Surrogate-model predictions

ML-r²SCAN+rVV10 gives Pm-3m NdHg(111) on Fm-3m CoSi2(110) a work of separation of 2.67 J/m².

ML-r²SCAN+rVV10 predicts that P-3m1 MgI2(01-11) on Pbcm TlF(001) has a work of separation of 0.39 J/m².

ML-r²SCAN+rVV10 gives strontium tungstate (101) [I4$_{1}$/a] on lithium oxide (111) [Fm-3m] a work of separation of 0.58 J/m².

ML-r²SCAN+rVV10 gives barium oxide (100) [Fm-3m] on NaInS$_{2}$ (10-14) [R-3m] a work of separation of 0.85 J/m².

ML-r²SCAN+rVV10 predicts that nickel oxide (100) [Fm-3m] on barium titanate (100) [P4mm] has a work of separation of 2.56 J/m².

ML-r²SCAN+rVV10 predicts that niobium monoboride (010) [Cmcm] on beryllium oxide (10-10) [P6$_{3}$mc] (remark: this method failed a lab check: work of separation) has a work of separation of 1.46 J/m².

ML-r²SCAN+rVV10 gives Pnnm FeSe2(101) on I-42d CuInS2(101) a work of separation of 0.58 J/m².

ML-r²SCAN+rVV10 gives Ba$_{4}$As$_{2}$O (001) [I4/mmm] on Ba$_{2}$ZnO$_{3}$ (001) [C2/c] a work of separation of 1 J/m².

ML-r²SCAN+rVV10 gives Fm-3m Rh(111) on Fm-3m CaTe(100) (remark: this method failed a lab check: work of separation) a work of separation of 1.6 J/m².

ML-r²SCAN+rVV10 predicts that Pm-3m ScRh3(111) on Pnma Fe3C(110) has a work of separation of 4.35 J/m².

ML-r²SCAN+rVV10 predicts that Cmcm Zr3AlN(001) on P63/mmc Ti2AlN(10-10) has a work of separation of 2.22 J/m².

ML-r²SCAN+rVV10 gives tungsten disilicide (110) [I4/mmm] on RbYS$_{2}$ (10-11) [R-3m] (remark: this method failed a lab check: work of separation) a work of separation of 0.79 J/m².